Machine-learning estimates, not calculations

compound, symmetry, system, method, remark, result
4H-CSi, -, "W(i) diffusion, net charge +4", ML-r2SCAN, -, migration barrier 2.07 eV
wurtzite BeO, -, "Ru(i) diffusion, singly positive", estimated r2SCAN, -, migration barrier 1.44 eV
zinc-blende GaSb, -, chlorine–sodium defect pair (Cl(i)–Na(i)), ML-estimated HSE06, -, binding energy (positive if they attract) (Fermi level at the conduction band's bottom) 0.47 eV
wurtzite GaN, -, indium–manganese defect pair (In(Ga)–Mn(i)), surrogate HSE06, -, binding energy (positive if they attract) (In_Ga(0) + Mn_i(0) → In_Ga–Mn_i(0)) 0.09 eV
zinc-blende GeSi, F-43m, "silver–beryllium defect pair (Ag(Ge)–Be(Si)), modeled as an ordered alloy", ML-predicted HSE06, -, binding energy (positive if they attract) (between neutral defects) 1.28 eV
bixbyite O3Sc2, -, carbon–cadmium defect pair (C(O)–Cd(Sc)), estimated HSE06, shallow levels aren't counted, transition level above valence band (-2/-3) 3.9 eV
HfO2, Pca21, manganese–nitrogen defect pair (Mn(i)–N(i)), ML-estimated HSE06, shallow levels aren't counted, transition level above valence band (-2/-3) 5.71 eV
zinc-blende GaP, -, "Ge(i) diffusion, doubly positive", surrogate r2SCAN, -, migration barrier 1.34 eV
alpha-quartz O2Si, -, iron–hafnium defect pair (Fe(Si)–Hf(Si)), ML-estimated HSE06, -, binding energy (positive if they attract) (Fe_Si(-1) + Hf_Si(0) → Fe_Si–Hf_Si(-1)) -0.01 eV
cubic O3Y2, -, magnesium–sodium defect pair (Mg(Y)–Na(i)), surrogate HSE06, -, binding energy (positive if they attract) (between neutral defects) 5.22 eV
rutile O2Sn, -, calcium–magnesium defect pair (Ca(Sn)–Mg(Sn)), estimated HSE06, shallow levels aren't counted, transition level above valence band (-1/-2) 1.65 eV
beta-Ga2O3, -, boron–carbon defect pair (B(Ga)–C(O)), ML-predicted HSE06, -, binding energy (positive if they attract) (between neutral defects) 0.41 eV
monoclinic O2Zr, -, indium–zinc defect pair (In(Zr)–Zn(Zr)), estimated HSE06, -, binding energy (positive if they attract) (between neutral defects) 0.99 eV
zinc-blende AsB, -, hydrogen–sodium defect pair (H(i)–Na(i)), estimated HSE06, -, binding energy (positive if they attract) (H_i(+1) + Na_i(+1) → H_i–Na_i(+2)) -0.19 eV
ZrN, Fm-3m, "Cr migration by the vacancy mechanism, rock-salt, on Zr's site, paired with a vacancy of Zr", estimated r2SCAN, -, migration barrier 3.69 eV
α-Al2O3, -, beryllium–oxygen defect pair (Be(Al)–O(i)), estimated HSE06, shallow levels aren't counted, transition level below conduction band (+1/0) 6.95 eV
cubic diamond (C), -, silver–magnesium defect pair (Ag(C)–Mg(C)), ML-estimated HSE06, shallow levels aren't counted, transition level above valence band (0/-1) 2 eV
diamond cubic Si, -, boron–oxygen defect pair (B(Si)–O(Si)), estimated HSE06, shallow levels aren't counted, transition level above valence band (0/-1) 1.06 eV
rutile GeO2, P42/mnm, Sn on Ge's site next to interstitial O, ML-predicted HSE06, shallow levels aren't counted, transition level above valence band (0/-2) 2.93 eV
zincite (OZn), -, carbon–sulfur defect pair (C(O)–S(O)), surrogate HSE06, -, binding energy (positive if they attract) (Fermi level at mid-gap) 0.44 eV
β-N4Si3, -, carbon–carbon defect pair (C(Si)–C(Si)), estimated HSE06, shallow levels aren't counted, transition level below conduction band (-2/-4) 0.92 eV